Crystal, Space group, Theory, Valence-band linear Rashba/Dresselhaus spin-splitting coefficient [eV Å]
BiCuSe2, Pnma, ML-r2SCAN+SOC, 0.0000
AlHMg3O4, I4/mcm, ML-r2SCAN+SOC, 0.0000
Hf2KN3, P6_3/mmc, ML-r2SCAN+SOC, 0.0000
ClFHK3, P2_1/m, ML-r2SCAN+SOC, 0.0000
Br6Cd8Cl42InK8Tl7, P-1, ML-r2SCAN+SOC, 0.0000
rubidium indium diselenide, P4/mmm, ML-r2SCAN+SOC, 0.0000
K2BaP2O6, R-3m, ML-r2SCAN+SOC, 0.0000
strontium zinc oxysulfide, Pbca, ML-r2SCAN+SOC, 0.0000
Cl4Na3O3SbZn, Pnma, ML-r2SCAN+SOC, 0.0000
Ge2Li6Se7, P321, ML-r2SCAN+SOC, 0.1357
F2Ge5H11O5V, P-1, ML-r2SCAN+SOC, 0.0000
C4CsKN4Ni, C2/c, ML-r2SCAN+SOC, 0.0000